K4Rb4Sn8As7P (P1) by ML-r2SCAN and r2SCAN+rVV10 → static dielectric constant κ 11.4
Cu4Al20TeS31 (P1, No. 1) by ML-r2SCAN and r2SCAN+rVV10 → static dielectric constant κ 7.9
Ca2LaCuSe4 (Amm2, No. 38) by ML-r2SCAN and r2SCAN+rVV10 → static dielectric constant κ 15.3
Al7O5F11 (C2, No. 5) by ML-r2SCAN → static dielectric constant κ 6.42
Cu3VSe2S2 (Cmm2, No. 35) by ML-r2SCAN → static dielectric constant κ 7.5
SrFeBr4 (I4/mcm, No. 140) by ML-r2SCAN+U and HSE06 → static dielectric constant κ 7.4
AgSbSeS (R3m, No. 160) by ML-r2SCAN → static dielectric constant κ 33.9
CsMn4O8 (C2/m) by ML-r2SCAN+U and HSE06 → static dielectric constant κ 10.0